Surrogate-model predictions for possibly hypothetical materials (not simulated directly)

[ML-HSE06+D3] rhombohedral SrSn2Bi2 (#166): predicted energy band gap = 0.00 eV
[ML-hybrid DFT (HSE06)] orthorhombic K2MgSe2 (#72): predicted energy band gap = 3.36 eV
[ML-hybrid DFT (HSE06)] CsNaPb2Cl6 (R3): predicted energy band gap = 3.85 eV
[ML-hybrid DFT (HSE06)] hexagonal ZnSb2Se2S2 (#186): predicted energy band gap = 1.07 eV
[ML-hybrid DFT (HSE06)] monoclinic Na3UGe2Te6 (#12): predicted energy band gap = 1.07 eV
[ML-hybrid DFT (HSE06)] trigonal SrMoSbO6 (#163): predicted energy band gap = 1.86 eV
[an ML model of an optimally tuned hybrid with spin-orbit coupling] triclinic Y2W2O9 (#2): predicted energy band gap = 5.00 eV
[ML-hybrid DFT (HSE06)] tetragonal As2SSeI2 (#123): predicted energy band gap = 0.20 eV
[ML-HSE06 with spin-orbit coupling] Rb2TeCl4 (P4/mmm): predicted energy band gap = 2.78 eV
[ML-hybrid DFT (HSE06)] tetragonal La2UBi3 (#139): predicted energy band gap = 0.00 eV
[ML-hybrid DFT (HSE06)] Sr2PAs (Amm2): predicted energy band gap = 0.40 eV
[ML-hybrid DFT (HSE06)] PrClF2 (R-3m) (remark: 4f levels left out): predicted energy band gap = 7.27 eV